Estimates, from a fitted model

Columns: ML-estimated Debye temperature [K]; ML-estimated bulk modulus B [GPa]
NaFeSn4HO11, 480, 159
Ir0.8Pt0.2Te2, 210, 79
Nb0.89Hf0.11, 240, 162
YbTlNi4 (F-43m), 260, 139
O4RhCa2 (I4_1/acd), 450, 146
Ga1.52YPt0.48, 310, 97
Ca2GeAu3, 210, 78
Gd0.75Dy0.25, 170, 37.9